Predictions of a model fitted to DFT.

When In$_3$Cd$_{16}$Mg$_{21}$Ca$_8$ in P1 is calculated with ML-r2SCAN, the bulk modulus B$_0$ is 41.1 GPa. When Hf$_7$BH$_7$N$_8$ in P2$_1$2$_1$2$_1$ is calculated with ML-r2SCAN, the bulk modulus B$_0$ is 182 GPa. We ran ML-r2SCAN on PdTi$_2$Mo$_7$ in P-1 and found that its bulk modulus B$_0$ is 226 GPa. When Hf$_2$CsAs$_3$ in P-3m1 is calculated with ML-r2SCAN, the bulk modulus B$_0$ is 60 GPa. When W$_8$RuLa$_{15}$O$_{48}$ in P4$_3$2$_1$2 is calculated with ML-r2SCAN, the bulk modulus B$_0$ is 131 GPa. When Y3NpBi3As in F-43m is calculated with ML-LDA, the bulk modulus B$_0$ is 66 GPa. We ran ML-r2SCAN on AgAsF$_4$ in P6$_3$mc and found that its bulk modulus B$_0$ is 20.4 GPa. When VFe$_4$Zn$_{13}$O$_{18}$ in C2 is calculated with ML-r2SCAN+U, the bulk modulus B$_0$ is 143 GPa.